ML-r2SCAN+rVV10 predicts that bilayer Na₂Pt(OH)₆ (remark: this method failed a lab check) has an energy per unit area required to separate the layers of 0.620 J/m². ML-r2SCAN+rVV10 gives bilayer WFeCl5 (remark: this method failed a lab check) an energy per unit area required to separate the layers of 0.214 J/m².